Estimated by a model fitted to DFT

We ran estimated r²SCAN+rVV10 on Fm-3m dysprosium dihydride (111) on a P6/mmm niobium diboride (0001) substrate and found that its work of interfacial separation is 3.34 J/m2. When R-3m KDyS2 (0001) on a P4/nmm praseodymium oxyiodide (001) substrate is calculated with estimated r²SCAN+rVV10, the work of interfacial separation is 0.18 J/m2. We ran estimated r²SCAN+rVV10 on P3_121 germanium dioxide (10-11) on a P6_3/mmc barium nickelate (11-20) substrate and found that its work of interfacial separation is 1.47 J/m2. When Fm-3m TaN(100) on R-3m NaLuS2(10-14) is calculated with estimated r²SCAN+rVV10 (remark: this method failed a lab check: work of separation), the work of interfacial separation is 0.92 J/m2. When Pnma SrCaSn (100) on a Pa-3 magnesium ditelluride (100) substrate is calculated with estimated r²SCAN+rVV10, the work of interfacial separation is 1.97 J/m2. We ran estimated r²SCAN+rVV10 on C2 Ni5Ge3(110) on Cmcm TaB(001) and found that its work of interfacial separation is 4.55 J/m2. We ran estimated r²SCAN+rVV10 on Fm-3m NbN(100) on I4/mmm WSi2(110) and found that its work of interfacial separation is 2.79 J/m2. When Pnma Cr3C (010) on a Cmcm niobium monoboride (010) substrate is calculated with estimated r²SCAN+rVV10, the work of interfacial separation is 5.56 J/m2. We ran estimated r²SCAN+rVV10 on R-3m KSmS2 (0001) on an I4/mmm Th2N2Te (101) substrate and found that its work of interfacial separation is 0.97 J/m2. We ran estimated r²SCAN+rVV10 on Fd-3m HfMo2 (110) on a C2/c Ta6S (10-1) substrate and found that its work of interfacial separation is 5.2 J/m2. When CuPd (110) in contact with beryllium aluminate (101) is calculated with estimated r²SCAN+rVV10 (remark: this method failed a lab check: a work of adhesion's change between two substrates), the work of separation (WoS) is 1.26 J/m2. We ran estimated r²SCAN+rVV10 on F-43m silicon carbide (110) on a R-3m nickel chloride (0001) substrate and found that its work of interfacial separation is 0.37 J/m2. We ran estimated r²SCAN+rVV10 on C2/m CoGe(100) on C2/m NbSb2(20-1) and found that its work of interfacial separation is 1.94 J/m2. We ran estimated r²SCAN+rVV10 on R-3 Pd20Te7 (01-12) on a P6_3/mmc nickel antimonide (10-11) substrate and found that its work of interfacial separation is 2.4 J/m2. We ran estimated r²SCAN+rVV10 on Pm-3m LiTl (100) on a Fm-3m potassium chloride (100) substrate (remark: this method failed a lab check: work of separation) and found that its work of interfacial separation is 0.28 J/m2. When R-3m B13C2(0001) on Pm-3m HoHg(100) is calculated with estimated r²SCAN+rVV10, the work of interfacial separation is 3.8 J/m2.